Surrogate-model predictions

Formula & Method & Remark & Work of separation W$_{sep}$ [J/m^2] \\
\hline
cubic Pd$_3$Sn (100)/cubic SnTe (100) interface & ML-predicted r²SCAN+rVV10 & this method failed a lab check: work of separation & 2.18 \\
cubic SnF$_3$ (111)/6H SiC (0001)B interface & ML-predicted r²SCAN+rVV10 & - & 2.32 \\